Estimates, from a fitted model

For each compound: ML-estimated shear modulus G [GPa]; ML-estimated polycrystalline Young's modulus [gigapascals]
Cd2SiH2O5 = 28.1, 75
cubic Nd3B0.5CdC0.5 (Pm-3m, cubic) = 27.7, 71
tetragonal Ni5B4 (I4_1/a, tetragonal) = 100, 260
Cu2Al0.18Si0.82Se3 = 25.8, 67
Ga2Fe3Si3 = 97, 240
Li0.9Na0.1IO4 = 26.1, 63
DyCs3SCl4 = 9.7, 24
GaBr3O9 = 17.7, 44